Machine-learned estimates follow: all values approximate what the named method would give, and none is a calculation or measurement. Some random noise has been added.

The ML-predicted r²SCAN prediction for the relaxed work of separation of Mo-terminated Mo3Si(001) covered first with oxygen at an areal density of 2.1 nm^-2 and then with Ag(111) (remark: not checked against measurements) is 1.23 J/m².
With exchange and correlation described by ML-predicted HSE, the pairing energy (neutral defects, isolated defects minus complex) for a pair made of substitutional Pd on the B site and a C interstitial (Pd_B–C_i) in cubic BAs (F-43m, #216) is 1.2 eV.
If ML-predicted HSE is used for the Be3TeV cluster in diamond cubic Si (Fd-3m) (remark: all defects neutral), the resulting total vacancy-dopant binding energy is 7.78 eV.
Method: ML-predicted r²SCAN; property: relaxed interfacial work of separation; structure: an overlayer of Sb(0001) on Sc2O3(110) with 1.25 ML of carbon at the buried interface (remark: not checked against measurements); value: 0.07 J/m².
With ML-predicted r²SCAN, the film-substrate work of separation (including relaxation, with the impurity remaining on the surface where it is more stable) for the Bi(0001)/CoSi2(111) stack with fluorine at a coverage of 0.43 ML between the layers (remark: not checked against measurements) is 0.2 J/m².
Using ML-predicted r²SCAN, we find that the segregation energy per dopant atom for a-HfSiO4 on Si(001) with substitutional carbon on the Si site at the interface (remark: an idealized interface; a learned potential made the glass) is -0.5 eV.
The dopant segregation energy (best interface site relative to the semiconductor interior, negative if the interface is preferred) obtained with ML-predicted r²SCAN for the Te_Ge substitutional defect at the interface between NiSi and Ge(110) (remark: an idealized interface) is -2.21 eV.
In ML-predicted HSE, the pair dissociation energy (energy needed to split the neutral pair into isolated neutral defects) associated with one sodium atom in place of a host W atom next to the nitrogen adatom in single-layer WS2 is 0.5 eV.
The table lists the ML-predicted r²SCAN segregation energy (best interface site versus semiconductor bulk, negative values favour pile-up) for a single chlorine interstitial at the interface that Ge(110) forms with CoSi2 (remark: an idealized interface) as -1.85 eV.
Modelling arsenic substituting for Ge at the Cr (bcc)/Ge(001) interface (remark: an idealized interface) with ML-predicted r²SCAN, one finds that the segregation energy (best interface site versus semiconductor bulk, negative values favour pile-up) is -1.56 eV.
With ML-predicted HSE, the total neutral-cluster binding energy for a complex of one vacancy and one N and three In on adjoining lattice sites in diamond-cubic germanium (Fd-3m) is about 4.7 eV.
For α-Ge containing a single aluminum interstitial attached to a cluster of one Zn substituted next to a vacancy (remark: all defects neutral), the ML-predicted HSE stepwise interstitial binding energy is about 4.7 eV.
Density functional theory with ML-predicted HSE puts the complex binding energy (> 0 is attractive) for neutral defects for Mo on Ca's site next to Se on F's site in CaF2 (Fm-3m) at 6.1 eV.
